Compound & Space group & Functional & Imaginary dielectric function ε_2 (interband only) at 1 eV \\
\hline
Ta14Mn6Nb4Ge3Rh7 & C2, no. 5 & ML-r2SCAN & 48 \\
Sc5RuAu4 & P4/mmm, no. 123 & ML-r2SCAN & 14 \\